Machine-learning estimates, not calculations

Within ML-HSE06 hybrid DFT, a complex of As incorporated on the Si sublattice and Si on the N site in β-Si3N4 is found to have a pair binding energy for Fermi level at the valence band maximum (energy released on pairing) of 0.33 eV.
Within surrogate HSE06 hybrid DFT, a complex of La incorporated on the B sublattice and Li in an interstitial position in h-BN in P63/mmc is found to have a pair binding energy for neutral pair from neutral constituents (energy released on pairing) of 2.27 eV.
As on Si's site next to Ba on C's site in 4H-SiC in P63mc was studied in ML-predicted HSE06 hybrid DFT, where its pair binding energy for As_Si• + Ba_C•• → (As_Si–Ba_C)••• (energy released on pairing) equals -0.22 eV.
Within surrogate HSE06 hybrid DFT, a complex of F in an interstitial position and H in an interstitial position in 2H-MoS2 is found to have a pair binding energy for F_i′ + H_i• → (F_i–H_i)× (energy released on pairing) of 0.95 eV.
Within estimated HSE06 hybrid DFT, K on Si's site next to interstitial Fe in alpha-quartz SiO2 in P3221 (remark: shallow levels aren't counted) is found to have a (2−/3−) defect level above the top of the valence band of 6.77 eV.
Within surrogate HSE06 hybrid DFT, In on C's site next to interstitial Li in C in Fd-3m is found to have a pair binding energy for In_C′ + Li_i• → (In_C–Li_i)× (energy released on pairing) of 2.3 eV.
A complex of Lu incorporated on the Al sublattice and Y incorporated on the Al sublattice in theta-Al2O3 was studied in ML-predicted HSE06 hybrid DFT, where its pair binding energy for Fermi level at the conduction band minimum (energy released on pairing) equals 0.02 eV.
Within ML-predicted HSE06 hybrid DFT, a complex of a Ga self-interstitial and a Ga self-interstitial in β-Ga2O3 in C2/m is found to have a pair binding energy for Ga_i• + Ga_i• + 2 e⁻ → (Ga_i–Ga_i)× (energy released on pairing) of 0.69 eV.
A complex of Ta incorporated on the Sn sublattice and Cr in an interstitial position in rutile SnO2 was studied in ML-predicted HSE06 hybrid DFT, where its pair binding energy for Ta_Sn• + Cr_i••• → (Ta_Sn–Cr_i)•••• (energy released on pairing) equals -1.01 eV.
Within ML-HSE06 hybrid DFT, B on In's site next to Ga on O's site in bixbyite In2O3 in Ia-3 is found to have a pair binding energy for B_In× + Ga_O••• → (B_In–Ga_O)••• (energy released on pairing) of 2.14 eV.
Within ML-estimated HSE06 hybrid DFT, a complex of P incorporated on the Zr sublattice and Sn incorporated on the Zr sublattice in monoclinic ZrO2 (remark: shallow levels aren't counted) is found to have a (2+/+) defect level above the top of the valence band of 0.47 eV.
A complex of Se incorporated on the O sublattice and Si on the Hf site in HfSiO4 in I41/amd was studied in ML-estimated HSE06 hybrid DFT, where its pair binding energy for Fermi level in the middle of the gap (energy released on pairing) equals 1.64 eV.